Surrogate-model predictions

crystal & symmetry & case & method & remark & result \\
\hline
β-Ga2O3 & - & calcium substituting for gallium next to magnesium on the gallium site & ML-HSE06 & shallow levels aren't counted & E(-1/-2) − E_VBM 1.47 eV \\
cubic Sc2O3 & Ia-3 & first-neighbour pair formed by the Li_i defect and the Na_i defect & ML-HSE06 & shallow levels aren't counted & +2/0 ionization level above the VBM 5.07 eV \\
crystalline InGaZnO4, with Ga and Zn ordered in rows & - & nearest-neighbour configuration of a single Ca atom replacing Ga and As substituting for O & surrogate HSE06 & shallow levels aren't counted & ε(+4/+2) above the valence band maximum 1.3 eV \\
wurtzite GaN & P63mc & K_Ga-Sr_Ga complex & ML-estimated HSE06 & shallow levels aren't counted & energy of the -1/-2 transition above the valence band top 1.64 eV \\
wurtzite AlN & P63mc & first-neighbour pair formed by the Mn_Al substitutional defect and Sn on the Al sublattice & ML-predicted HSE06 & shallow levels aren't counted & location of ε(+3/+2) above the valence band edge 0.08 eV \\
HfSiO4 & I41/amd & 1NN complex of the H_i defect with one Be atom in place of a host Si atom & ML-HSE06 & shallow levels aren't counted & +2/+1 level relative to the VBM 0.03 eV \\
4H-SiC & - & complex of a vacancy left by a missing C atom and P at a site normally held by Si at nearest-neighbour separation & ML-predicted HSE06 & shallow levels aren't counted & transition level above valence band (+1/0) 1.88 eV \\
zinc-blende ZnS & F-43m & 1NN complex of Cr at an interstitial site with Lu at a site normally held by Zn & estimated HSE06 & shallow levels aren't counted & energy of the +2/+1 transition above the valence band top 1.63 eV \\
anatase TiO2 & I41/amd & single Re atom replacing Ti adjacent to Mg on the Ti sublattice & ML-estimated HSE06 & shallow levels aren't counted & thermodynamic charge transition level (+3/+1) from the valence band 0.84 eV \\
monoclinic ZrO2 & - & lutetium in place of one zirconium atom paired with nitrogen on the oxygen site & surrogate HSE06 & shallow levels aren't counted & +1/-2 thermodynamic level (from VBM) 2.12 eV \\
germanium & - & extra, interstitial F atom beside a B_Ge substitution & ML-predicted HSE06 & shallow levels aren't counted & 0/-2 thermodynamic level (from VBM) 0.58 eV \\
HfO2 & Pca21 & nearest-neighbour pair of one Cd atom in place of a host Hf atom and a single N atom replacing O & estimated HSE06 & shallow levels aren't counted & transition level above valence band (-2/-3) 2.53 eV \\
zinc-blende GaP & - & single Nb atom replacing Ga paired with Re occupying one Ga site at nearest-neighbour distance & estimated HSE06 & shallow levels aren't counted & thermodynamic charge transition level (+2/+1) from the valence band 0.71 eV \\
SiGe, ordered as zinc blende (the real alloy is random) & - & extra, interstitial O atom beside Pd on the Si site & ML-predicted HSE06 & shallow levels aren't counted & position of the -1/-2 level above the VBM 1.07 eV \\
corundum (Al2O3) & - & 1NN complex of the K_i defect with Al at an interstitial site & estimated HSE06 & shallow levels aren't counted & +4/+2 level relative to the VBM 5.3 eV \\
HfZrO4 & Pc & F_O-In_Zr complex, an ordered alloy & surrogate HSE06 & shallow levels aren't counted & +1/0 level, VBM-referenced 0.46 eV \\
litharge-type SnO & - & As substituting for O directly beside the K_Sn substitutional defect & surrogate HSE06 & shallow levels aren't counted & thermodynamic charge transition level (0/-1) from the valence band 0.39 eV \\
β-Si3N4 & - & complex of Be on the Si site and Li substituting for Si & ML-HSE06 & shallow levels aren't counted & location of ε(-1/-2) above the valence band edge 1.62 eV \\
silicon & - & interstitial Cr with one Li atom in an interstitial position as its nearest neighbour & ML-estimated HSE06 & shallow levels aren't counted & position of the +2/+1 level above the VBM 0.63 eV \\
rock-salt MgO & - & As_O-F_i complex & ML-HSE06 & shallow levels aren't counted & +4/+2 thermodynamic level (from VBM) 0.94 eV \\
fluorite CeO2 & - & C_O-Ge_Ce pair & ML-HSE06 & shallow levels aren't counted & thermodynamic charge transition level (+6/+4) from the valence band 1.54 eV \\
h-BN & P63/mmc & Be on B's site next to interstitial Cu & surrogate HSE06 & shallow levels aren't counted & energy of the 0/-2 transition above the valence band top 5.29 eV \\
A-type La2O3 & - & N_O substitutional defect next to the Li-on-La substitution & ML-predicted HSE06 & shallow levels aren't counted & +2/+1 level relative to the VBM 2.23 eV \\
quartz (SiO2) & P3221 & nearest-neighbour pair of the Al-on-Si substitution and a single O interstitial & surrogate HSE06 & shallow levels aren't counted & thermodynamic 0/-1 level above the valence band 2.78 eV \\
zinc-blende GaAs & - & nearest-neighbour pair of a single Mg atom replacing Ga and the Sr_Ga substitutional defect & ML-HSE06 & shallow levels aren't counted & -1/-2 charge-state transition energy above the VBM 0.48 eV \\
cuprite (Cu2O) & - & C substituting for O directly beside an extra Fe atom between lattice sites & surrogate HSE06 & shallow levels aren't counted & +2/+1 level relative to the VBM 0.15 eV \\
molybdenite (MoS2) & P63/mmc & substitutional Si on the Mo site in the first coordination shell of the F-on-S substitution & ML-HSE06 & shallow levels aren't counted & energy of the 0/-1 transition above the valence band top 0.34 eV \\
zinc-blende ZnSe & - & Nb-on-Zn substitution adjacent to interstitial Be & surrogate HSE06 & shallow levels aren't counted & +2/+1 ionization level above the VBM 1.5 eV \\
tungstenite (WS2) & P63/mmc & Re on the W site beside Mg on the W site & ML-estimated HSE06 & shallow levels aren't counted & 0/-1 thermodynamic level (from VBM) 0.19 eV \\
argutite (GeO2) & - & substitutional Be on the Ge site paired with Mn at an interstitial site at nearest-neighbour distance & ML-estimated HSE06 & shallow levels aren't counted & transition level above valence band (+2/+1) 1.23 eV \\
cassiterite (SnO2) & - & Te substituting for O in the first coordination shell of La on the Sn sublattice & ML-HSE06 & shallow levels aren't counted & position of the +5/+3 level above the VBM 1.04 eV \\
2H-WSe2 & P63/mmc & Sr on W's site next to Ti on W's site & ML-HSE06 & shallow levels aren't counted & transition level above valence band (-2/-3) 1.34 eV \\